Approximate values from a learned model for known or invented materials.

With ML-r²SCAN, we obtain for Pt2Rh7Sr3 [R-3m] an atomic volume of 18.4 Å^3/atom.
With ML-r²SCAN, we obtain for Al11MnLa [C2/m] an elastic tensor component C11 of 149 GPa.
Calculations on Sn2In3Cr12Zn [P-1] with ML-r²SCAN yield an electronic density of states at the Fermi level N(E_F) of 0.393 per eV per atom.
Calculations on PtMg4Sr [Pmma] with ML-r²SCAN yield an optical absorption per unit volume of a small spherical particle in water between 700 and 1350 nm of 4.64 μm²/μm³.
Calculations on AlGa4Zn3Th2 [P-4m2] with ML-r²SCAN yield an electronic density of states at the Fermi level N(E_F) of 0.233 per eV per atom.
With ML-r²SCAN, we obtain for Cu3Co4Mn3B2N3 [I4/mmm] a spin polarisation of the current of 27 %.
Calculations on CuAu(101) deposited on TiO2-terminated cubic perovskite-structured SrTiO3(001) with ML-r2SCAN+rVV10 (remark: this method failed a lab check) yield a W_ad (capped at 2γ_metal) of 1.02 J/m^2.
With ML-r²SCAN, we obtain for SrCa3Fe2Cu2O9 [Cc] an energy of formation including the spin-orbit interaction of -2.19 eV atom⁻¹.
With ML-HSE, we obtain for gadolinium(III) nitride [Fm-3m] a birefringence of 0.000.
Calculations on Al4CuPdSr2 [Amm2] with ML-r²SCAN yield an optical absorption per unit volume of a small spherical particle in water between 700 and 1350 nm of 7.47 μm²/μm³.
Calculations on BaAgB9O15 [R3c] with ML-r2SCAN shifted to the HSE06 gap yield a maximum theoretical PV efficiency for a 0.5-micrometer-thick absorber (direct absorption only) of 0.0 %.
With ML-HSE, we obtain for CaCu(SO3)2 [C2/c] an index of refraction (n) of 1.72.
With ML-r²SCAN, we obtain for C12H16ClN3O2S [P-1] a conduction-band effective mass along c of 4.7 m_0.
Calculations on Bi8Ca3SrO16 [R3m] (at 300 kelvin) with ML-r2SCAN+rVV10 yield a phonon frequency below which 90% of the heat is carried of 162 cm-1.
With ML-r2SCAN+rVV10, we obtain for Ge2Se3 [C2] a cohesive energy including spin-orbit coupling of 3.35 eV atom⁻¹.
Calculations on CuRhNiHf [F-43m] with ML-r²SCAN yield a cohesive energy including spin-orbit coupling of 5.44 eV atom⁻¹.
With ML-r²SCAN, we obtain for Au5Pd45Co6Sc4 [P4/mmm] an optical absorption per unit volume of a small spherical particle in water between 400 and 700 nm of 15.2 μm²/μm³.
With ML-r²SCAN, we obtain for AuLa4NaS8 [Cmmm] a hole density-of-states effective mass of 4.5 m_0.
With ML-r²SCAN, we obtain for RhMgSi4 [Pmc2_1] a spectral reflectance R(λ) at 550 nm of 50.7 %.
With ML-r²SCAN, we obtain for Th3Sc4Ti6O24 [Cc] a largest shear piezoelectric modulus d of 12.1 pC/N.
Calculations on Cu2AgTeS2 [Cc] with ML-r²SCAN yield an elastic tensor component C33 of 86 GPa.
Calculations on Mg3Rh3Zn2 [Immm] with ML-r²SCAN yield a K of 119 GPa.
With ML-r²SCAN, we obtain for Sn2CoY6 [P-62m] (remark: probably metallic, and in good metals electrons carry most of the heat) a κ_min of 0.556 W m-1 K-1.
With ML-r²SCAN, we obtain for PtIr5Ni2 [Pbam] a L* of 89.7.
With ML-r²SCAN, we obtain for Ga4ZnRhSc2 [Amm2] an imaginary part of the interband dielectric function at 1.25 eV of 29.2.
With ML-r2SCAN shifted to the HSE06 gap + SOC, we obtain for diyttrium tritelluride [P-31c] a real part of the refractive index at 589 nm with the electric field perpendicular to c of 3.61.
With ML-r2SCAN+rVV10, we obtain for Ta2C(01-11) grown on TmIn3(100) a contact potential difference Φ(film) − Φ(substrate) of 0.69 eV.
Calculations on NbTaY2Ca4O12 [Pc] with ML-r2SCAN + SOC yield a coefficient α of the linear-in-k spin splitting in the conduction band of 0.0852 eV Å.
With ML-r2SCAN+rVV10, we obtain for C3H8LiO6Si [P2_1/c] an elastic tensor component C44 of 13.2 GPa.
Calculations on Ru5PdMn6 [P-6m2] with ML-r²SCAN yield an imaginary part of the interband dielectric function at 1.5 eV of 40.8.
With ML-r²SCAN, we obtain for In2Al14Si8TeSe7 [I-42d] (at 300 kelvin) an isochoric volumetric heat capacity of 1.48 MJ/(m³ K).
With ML-r²SCAN, we obtain for VZr8Ti7N16 [P-1] a maximum atomic magnetic moment μ_max of 1.68 μB.